Machine-learning estimates, not calculations

| compound | theory | remark | W_sep [J/m^2] |
|---|---|---|---|
| cubic MnS (100)/tetragonal Ca4As2O (001) interface | estimated r2SCAN+rVV10 | - | 0.71 |
| F-43m GaAs(110) on Ibam Na3AgO2(110) | estimated r2SCAN+rVV10 | - | 0.93 |
| tetragonal CoSn2 (110)/hexagonal YB2 (10-11) interface | estimated r2SCAN+rVV10 | - | 1.91 |
| cubic Ni3Si (110)/hexagonal Re (10-11) interface | estimated r2SCAN+rVV10 | - | 5.49 |
| hexagonal Ti2InN (0001)/hexagonal Hf5Si3 (0001) interface | estimated r2SCAN+rVV10 | - | 4.55 |
| Fm-3m Ni(100) on Pm-3n Mo3Si(100) | estimated r2SCAN+rVV10 | - | 5.23 |
| cubic Co (110)/cubic BaSnO3 (110) interface | estimated r2SCAN+rVV10 | this method failed a lab check: work of separation | 2.1 |
| tetragonal Co2B (101)/tetragonal Cu2S (101) interface | estimated r2SCAN+rVV10 | this method failed a lab check: work of separation | 2.52 |
| hexagonal AlB2 (10-11)/hexagonal CuI (10-10) interface | estimated r2SCAN+rVV10 | this method failed a lab check: work of separation | 0.77 |
| Pm-3m CsCl(110) on P-4m2 AlInAs2(100) [zincblende (110)] | estimated r2SCAN+rVV10 | - | 0.37 |
| tetragonal MnF2 (100)/orthorhombic RuAs2 (010) interface | estimated r2SCAN+rVV10 | - | 0.51 |
| rhombohedral Bi4Se3 (0001)/hexagonal Nb2AlC (0001) interface | estimated r2SCAN+rVV10 | - | 2.96 |
| tetragonal Fe2B (101)/rhombohedral TlBiS2 (01-12) interface | estimated r2SCAN+rVV10 | this method failed a lab check: work of separation | 1.48 |
| P63/mmc GaSe(0001) on I-42d ZnCN2(110) | estimated r2SCAN+rVV10 | - | 0.26 |
| orthorhombic Ag3Sn (100)/hexagonal LiO (0001) interface | estimated r2SCAN+rVV10 | this method failed a lab check: work of separation | 0.79 |
| hexagonal WB2 (0001)/cubic TbAs (100) interface | estimated r2SCAN+rVV10 | - | 2.9 |